crystal & symmetry & case & functional & remark & result \\
\hline
Cs2Hg3Te4W3Se6 & Ibam & - & ML-HSE06 with spin-orbit coupling where it matters, over all directions & - & mean electron effective mass 1.23 m_e \\
Sc6GaP2S3 & C2/m & - & ML-r2SCAN+rVV10 & - & shear modulus 64 GPa \\
PtAlNbO$_6$ & P$\bar{4}$2$_1$m, No. 113 & - & ML-r²SCAN & - & bulk modulus 244 GPa \\
amorphous P20S39Te41 & - & - & ML-r2SCAN+rVV10 & a learned potential made the glass & density 3.93 g/cm³ \\
InAl$_2$Sb$_3$ & P6$_3$mc, No. 186 & (11$\bar{2}$8) facet, from the bulk band edges & ML-HSE & - & ionization energy 4.95 eV \\
C$_2$H$_6$Te$_2$ & C2/c, No. 15 & - & ML-r²SCAN & - & electronic permittivity by r2SCAN 5.24 \\
Cu$_2$AlBSe$_4$ & I$\bar{4}$, No. 82 & Mg dopant on a Cu site & ML-HSE & further charges may be stable & transition level above valence band (+1/0) 2.35 eV \\
Cs$_3$NpO$_2$Cl$_4$ & C2/m, No. 12 & - & ML-r2SCAN+rVV10 & - & bulk modulus 19.8 GPa \\
Ba$_3$Pt$_2$ & R$\bar{3}$, No. 148 & - & ML-r²SCAN & - & phonon-limited resistivity at 300 K 91 μΩ cm \\
Ca$_{28}$BAu$_7$ & P$\bar{3}$1c, No. 163 & - & ML-r²SCAN & - & formation energy -0.34 eV/atom \\
Sb$_2$TeSe$_2$ & R$\bar{3}$m, No. 166 & (01$\bar{1}$11) facet, from the bulk band edges & ML-HSE & - & ionization energy 4.94 eV \\
Ca2Fe2C3 & C2/m & (31-1) surface & ML-r²SCAN & - & work function 3.20 eV \\